Estimated by a model fitted to DFT

{"compound": "m-HfO2", "system": "Ti on Hf's site next to interstitial Cu", "method": "ML-estimated HSE06", "remark": "shallow levels aren't counted", "ε(+3/+2) − E_V [eV]": 0.71}